Estimates for ideal, clean interfaces

Q: What does ML-predicted r2SCAN+rVV10 give for Fd-3m LaPt2(111) on P-3m1 Hf2N2S(0001) (remark: this method failed a lab check: work of separation)?
A: The work of separation W_sep is 2.1 J/m².

Task: estimate the ML-predicted r2SCAN+rVV10 result for P6/mmm HfB2 (11-20) on R3c Ag3AsSe3 (11-20) (remark: this method failed a lab check: work of separation).
Answer: work of separation W_sep 2 J/m²

Q: What does ML-predicted r2SCAN+rVV10 give for P-3m1 TiTe2 (0001) on Im-3m W (100)?
A: The work of separation W_sep is 2.24 J/m².

Q: What does ML-predicted r2SCAN+rVV10 give for Im-3m Li (100) on P21/m ZrS3 (001) (remark: this method failed a lab check: work of separation)?
A: The work of separation W_sep is 2.11 J/m².

Q: What does ML-predicted r2SCAN+rVV10 give for P63/mmc Nb4AlC3 (0001) on F-43m InAs (111)A (remark: this method failed a lab check: work of separation)?
A: The work of separation W_sep is 3.05 J/m².

Task: estimate the ML-predicted r2SCAN+rVV10 result for I4/mmm In (001) on Pm-3m KHgF3 (110) (remark: this method failed a lab check: work of separation).
Answer: work of separation W_sep 1.47 J/m²

Task: estimate the ML-predicted r2SCAN+rVV10 result for R-3m NaYS2 (0001) on R-3m MgAl2Se4 (0001).
Answer: work of separation W_sep 0.26 J/m²

Task: estimate the ML-predicted r2SCAN+rVV10 result for P42/mnm CrO2 (110) on Pm-3m RuAl (110).
Answer: work of separation W_sep 2.54 J/m²